magnesium tantalum protactinium nitride Mg2TaPaN4 in P2/m; ML-r2SCAN; plasma frequency 3.8 eV
YMg14Nb in Amm2; ML-r2SCAN; plasma frequency 3.4 eV
Sr5In4Fe intermetallic in P4/mmm; ML-r2SCAN; plasma frequency 4.4 eV
YRh6In5 intermetallic in P6/mmm; ML-r2SCAN; plasma energy in r2SCAN 4.1 eV